Machine-learning estimates, not calculations

* w-AlN, substitutional C on the Al site next to substitutional Ge on the Al site: estimated HSE06 (remark: shallow levels aren't counted) (+2/+1) charge transition level above the VBM 3.46 eV
* Ga2O3 in C2/m, La migration by the vacancy mechanism, β-phase, on Ga's site, paired with a vacancy of Ga, charge -3: ML-r2SCAN migration barrier 2.31 eV
* rutile GeO2, S diffusing interstitially, q=0: ML-HSE06 migration barrier 0.93 eV
* alpha-Al2O3, substitutional Li on the Al site next to the N interstitial: ML-predicted HSE06 (remark: shallow levels aren't counted) (+2/+1) charge transition level above the VBM 0.73 eV
* α-quartz SiO2, substitutional Al on the Si site next to the H interstitial: estimated HSE06 E_b for Al_Si^{0} + H_i^{+1} ⇌ (Al_Si–H_i)^{+1} (energy cost of separating the pair) 0.51 eV
* cubic BAs in F-43m, Be on B's site next to interstitial Fe: surrogate HSE06 E_b for Be_B^{-1} + Fe_i^{+2} ⇌ (Be_B–Fe_i)^{+1} (energy cost of separating the pair) 1.4 eV
* HfZrO4 in Pc, substitutional S on the O site next to substitutional Y on the Zr site, modeled as an ordered alloy: estimated HSE06 E_b for S_O^{-2} + Y_Zr^{-1} ⇌ (S_O–Y_Zr)^{-3} (energy cost of separating the pair) 0.06 eV
* bixbyite In2O3, substitutional I on the O site next to substitutional Zn on the In site: estimated HSE06 E_b for I_O^{+3} + Zn_In^{+1} ⇌ (I_O–Zn_In)^{+4} (energy cost of separating the pair) 1.73 eV
* monoclinic HfO2, substitutional Fe on the Hf site next to the N interstitial: surrogate HSE06 (remark: shallow levels aren't counted) (+2/+1) charge transition level above the VBM 1.08 eV
* diamond-cubic Si, vacancy-assisted diffusion of substitutional Ta on Si sites, q=0: estimated r2SCAN migration barrier 2.3 eV
* zinc-blende AlAs, substitutional In on the Al site next to the N interstitial: ML-predicted HSE06 E_b for p-type limit, E_F = E_v (energy cost of separating the pair) 0.09 eV
* 2H-MoS2, substitutional Mg on the Mo site next to the K interstitial: surrogate HSE06 E_b for neutral defects (energy cost of separating the pair) 1.91 eV
* cubic diamond (C), substitutional Zn next to a C self-interstitial: surrogate HSE06 E_b for neutral defects (energy cost of separating the pair) 4.73 eV
* alpha-SnO in P4/nmm, Sr on Sn's site next to W on Sn's site: ML-predicted HSE06 E_b for Sr_Sn^{0} + W_Sn^{+1} ⇌ (Sr_Sn–W_Sn)^{+1} (energy cost of separating the pair) 0.08 eV
* wurtzite GaN in P63mc, Be interstitial next to the Cr interstitial: estimated HSE06 (remark: shallow levels aren't counted) (+2/+1) charge transition level above the VBM 2.96 eV
* tungstenite (WS2) in P63/mmc, substitutional F on the S site next to substitutional P on the W site: ML-predicted HSE06 (remark: shallow levels aren't counted) (0/-1) charge transition level above the VBM 1.34 eV
* monoclinic ZrO2, substitutional La on the Zr site next to substitutional Si on the O site: ML-predicted HSE06 (remark: shallow levels aren't counted) (-2/-3) charge transition level below the CBM 1.39 eV
* hafnon (HfSiO4), substitutional Mo on the Hf site next to substitutional Ta on the Si site: estimated HSE06 (remark: shallow levels aren't counted) (-2/-3) charge transition level above the VBM 6.5 eV
* CdTe in F-43m, Ge migration by the interstitial mechanism, zinc-blende, charge +2: estimated r2SCAN migration barrier 0.79 eV
* ZnTe in F-43m, substitutional La on the Zn site next to the Na interstitial: surrogate HSE06 E_b for neutral defects (energy cost of separating the pair) 0.02 eV
* zinc-blende InP, vacancy-assisted diffusion of substitutional S on P sites, q=-2: estimated r2SCAN migration barrier 2.4 eV
* 4H-SiC, substitutional Ag on the C site next to the F interstitial: ML-HSE06 E_b for Ag_C^{-2} + F_i^{-1} ⇌ (Ag_C–F_i)^{-3} (energy cost of separating the pair) 0.11 eV
* hexagonal BN, substitutional Fe on the B site next to substitutional In on the B site: ML-HSE06 E_b for neutral defects (energy cost of separating the pair) 0.29 eV
* MgO in Fm-3m, C on O's site next to interstitial H: estimated HSE06 (remark: shallow levels aren't counted) (+7/+5) charge transition level above the VBM 0.32 eV